Estimates, from a fitted model

Each compound, then its ML-estimated volume per atom V₀ [Å³ per atom]
LiNpSr4O11 is 13.94
UTe2As2P4 is 22.8
LiTh2Ge3 is 22.7
NbSe3U is 22.1
ThMnSi2 (#63) is 17.93
HoPd(UO4)2 is 13.39
Cs5Th3Pb18 is 35.9
Np9Si4Bi9 is 28.5
U2SiS (#194) is 21.0
NpPAu (#194) is 20.3
U2Ni21As6 is 12.56
U3Fe2O9F16 is 15.33
GeS4U is 23.1
Th3InC (#221) is 26.2
Ca3Pa6Si4O26 is 13.02
U2Mn6C13O12 is 14.01